Estimates for ideal, clean interfaces

| formula | method | work of separation [J/m²] |
|---|---|---|
| NbO (100) on a TiSi2 (001) (Cmcm) substrate | ML-predicted r2SCAN+rVV10 | 3.4 |
| CoPt (100) on a monoclinic MoO2 (010) substrate | ML-predicted r2SCAN+rVV10 | 1.89 |